Surrogate-model predictions

| Formula | Theory | Remark | Ideal work of separation [J m-2] |
|---|---|---|---|
| CuGaTe2(110) with a BaHfN2(001) overlayer | ML-predicted r2SCAN+rVV10 | - | 0.6 |
| P6/mmm YCo5(10-10) on Im-3m Na(110) | ML-predicted r2SCAN+rVV10 | - | 1.7 |
| CuAlS2(110) with a cubic CdS(110) overlayer | ML-predicted r2SCAN+rVV10 | - | 0.6 |
| Pd(111) with a Ni3Si(111) overlayer | ML-predicted r2SCAN+rVV10 | - | 4 |
| Pt2Te3(0001) with a SmRh(110) overlayer | ML-predicted r2SCAN+rVV10 | - | 1.6 |
| tetragonal MoO2(100) with a MoP(10-10) overlayer | ML-predicted r2SCAN+rVV10 | - | 1 |
| CaCl2(100) with a NbIr(110) overlayer | ML-predicted r2SCAN+rVV10 | this method failed a lab check: work of separation | 1 |
| Nd(0001) with a CoSi(111) overlayer | ML-predicted r2SCAN+rVV10 | - | 3.8 |
| CuAu(101) on Pd2Si(0001) | ML-predicted r2SCAN+rVV10 | this method has passed no lab check, and failed one on pairs that react | 2.6 |
| Pd3Sn(100) with a TiGe2(111) overlayer | ML-predicted r2SCAN+rVV10 | - | 3.2 |
| BaSnO3(110) with a fcc Co(100) overlayer | ML-predicted r2SCAN+rVV10 | this method failed a lab check: work of separation | 2 |
| P-6m2 WN(10-10) on I4/mcm Ba3TiS5(001) | ML-predicted r2SCAN+rVV10 | this method failed a lab check: work of separation | 1.2 |
| TiGa3(112) with a CuAu(001) overlayer | ML-predicted r2SCAN+rVV10 | - | 2.9 |
| TiAlN2(001) [rock salt (100)] with a PtGe2(110) overlayer | ML-predicted r2SCAN+rVV10 | - | 1.7 |
| AgMg(110) on Y-ended YB2(0001) | ML-predicted r2SCAN+rVV10 | this method has passed no lab check, and failed one on pairs that react | 1.9 |
| ZnSiN2(010) with a fcc Co(100) overlayer | ML-predicted r2SCAN+rVV10 | this method failed a lab check: work of separation | 2.5 |
| ZnP2(001) with an AgTaF6(001) overlayer | ML-predicted r2SCAN+rVV10 | - | 0.8 |
| Tm2O2S(0001) with a Sm2O2S(0001) overlayer | ML-predicted r2SCAN+rVV10 | - | 2.3 |
| P-4m2 AlInAs2(100) [zincblende (110)] on Ima2 Sr2In2O5(100) | ML-predicted r2SCAN+rVV10 | - | 2.6 |
| ZnSnP2(100) with a HfIr3(100) overlayer | ML-predicted r2SCAN+rVV10 | this method failed a lab check: work of separation | 3.7 |
| P-3m1 BaMg2Bi2(0001) on I-42d CdSnP2(110) | ML-predicted r2SCAN+rVV10 | - | 0.8 |
| Fd-3m LuIr2(100) on Pm-3m TiRe(110) | ML-predicted r2SCAN+rVV10 | - | 4.9 |
| Fd-3m LaPt2(110) on Pnnm CrB4(101) | ML-predicted r2SCAN+rVV10 | - | 2.9 |
| RbLuS2(0001) with a Cu(111) overlayer | ML-predicted r2SCAN+rVV10 | this method failed a lab check: work of separation | 0.4 |
| InN(0001)A with a SrZn2As2(0001) overlayer | ML-predicted r2SCAN+rVV10 | - | 1.8 |
| InAs(111)A with a ZnGeO3(0001) overlayer | ML-predicted r2SCAN+rVV10 | - | 0.8 |
| Bi(0001) on NaTaO3(001) | ML-predicted r2SCAN+rVV10 | this method failed a lab check: a work of adhesion's change between two substrates | 0.3 |
| SnO(001) with an orthorhombic BaTiO3(100) overlayer | ML-predicted r2SCAN+rVV10 | - | 0.5 |
| I4/mmm In(001) on Fm-3m NaF(100) | ML-predicted r2SCAN+rVV10 | this method failed a lab check: work of separation | 0.3 |
| rhombohedral LaAlO3(0001) with an Ir3Si(101) overlayer | ML-predicted r2SCAN+rVV10 | this method failed a lab check: work of separation | 1.4 |
| Sb2Te3(0001) with a MnIr(112) overlayer | ML-predicted r2SCAN+rVV10 | this method failed a lab check: work of separation | 1.7 |
| Fdd2 PdF4(100) on Fm-3m RbF(100) | ML-predicted r2SCAN+rVV10 | - | 0.6 |